# Predictions of a model fitted to DFT (not simulated directly)

Within ML-r²SCAN, the cobalt magnesium silicide Co6Mg5Si (No. 71) is found to have a plasma energy of 3.13 eV.
MnCrSi10N10 (Fd-3m) was studied in ML-r²SCAN, where its plasma energy equals 1.49 eV.
Within ML-r²SCAN, the strontium magnesium scandium silicide Sr3MgSc6Si9 (No. 123) is found to have a plasma energy of 2.49 eV.
Within ML-r²SCAN, HfTaBCo (No. 216) is found to have a plasma energy of 2.78 eV.
La5Si4SnPd6S16 (P-62m) was studied in ML-r2SCAN+rVV10, where its plasma energy equals 1.44 eV.
Within ML-r²SCAN, the La-Co-Rh compound La4CoRh (No. 12) is found to have a plasma energy of 2.90 eV.
Within ML-r²SCAN, the Ba-Sc-Zn compound BaScZn10 (No. 15) is found to have a plasma energy of 4.01 eV.
Within ML-r²SCAN, the terbium zirconium carbide Tb3Zr3C2 (No. 121) is found to have a plasma energy of 1.86 eV.
Within ML-r²SCAN, LaZrSi2Mo2 (No. 10) is found to have a plasma energy of 2.94 eV.
Within ML-r2SCAN, from the Fermi surface, Sc3Ga7Cu4Ag26Au6 (Pmm2) is found to have an average unscreened plasma frequency of 4.50 eV.
the Sc-Rh-Cu compound Sc3Rh4Cu (No. 3) was studied in ML-r²SCAN, where its plasma energy equals 3.93 eV.
Li6Co2H9Pd4W (No. 67) was studied in ML-r²SCAN, where its plasma energy equals 2.96 eV.
the tungsten carbide W3C2 (No. 127) was studied in an ML model of the bands' velocities (r2SCAN, with PBEsol's spin-orbit correction), where its r2SCAN plasma frequency equals 4.99 eV.
Within ML-r²SCAN, the chromium iridium germanide CrIr12Ge3 (No. 123) is found to have a plasma energy of 3.88 eV.
the Zr-Al-Sn compound Zr5AlSn3 (No. 193) was studied in ML-r²SCAN, where its plasma energy equals 2.70 eV.
Within ML-r²SCAN, the La-Au-Sn compound La3Au4Sn2 (No. 12) is found to have a plasma energy of 2.73 eV.
Within ML-r²SCAN, Mn6Al3Zn2Cu20Ni15 (No. 69) is found to have a plasma energy of 4.22 eV.
Within ML-r²SCAN, CaRu4Si2 (Cmmm) is found to have a plasma energy of 3.74 eV.
the Ga-Rh-Ni compound Ga12RhNi6 (No. 148) was studied in ML-r²SCAN, where its plasma energy equals 3.81 eV.
the zinc palladium antimonide Zn3Pd2Sb3 (No. 63) was studied in ML-r²SCAN, where its plasma energy equals 4.08 eV.
the Ag-Zn-Ga compound Ag12Zn3Ga (No. 123) was studied in ML-r²SCAN, where its plasma energy equals 7.72 eV.
the Fe-Ni compound Fe5Ni2 (No. 12) was studied in ML-r²SCAN, where its plasma energy equals 6.19 eV.
La12SnSb3Pt2 (No. 142) was studied in ML-r2SCAN+rVV10, where its plasma energy equals 1.74 eV.
Mn2RhPd2 (Cmmm) was studied in ML-r²SCAN, where its plasma energy equals 4.07 eV.